# Properties predicted by machine learning

Within ML-DFT (r2SCAN), the (10-11) Co2Pd3 surface (R-3m, #166) is found to have a surface energy of 1.69 J/m2.
Within ML-HSE06 + spin-orbit coupling, the interface of GaAsP (P content 50%) with InGaP (In content 12.5%) on GaAs0.125P0.875(001) (remark: this method failed a lab check) is found to have a hole barrier from the first layer into the second of 0.32 eV.
Ba4Gd9TiO19 (R3, #146) was studied in ML-DFT (r2SCAN), where its static dielectric constant equals 23.1.
a-GaGeSi (atomic ratio Ga:Ge:Si = 62:26:12) was studied in an ML model of a learned potential, where its density equals 4.67 g/cm³.
Ba6MgAgAu2 (Pbcm, #57) was studied in ML-DFT (r2SCAN), where its bulk modulus equals 17.7 GPa.
Within ML-r2SCAN with HSE06's shift, non-crystalline SiTeSe (atomic ratio Si:Te:Se = 59:25:16) (remark: a learned potential made the glass; this method failed a lab check) is found to have an estimated Tauc gap of 1.29 eV.
Within ML-r2SCAN+rVV10, bilayer VRuS4 (remark: this method failed a lab check) is found to have a work of separation of 0.378 J/m².
Eu on La's site in LaNbO4 (I41/a) was studied in ML-hybrid DFT (HSE06) (remark: further charges may be stable), where its transition level above valence band (0/-1) equals 3.64 eV.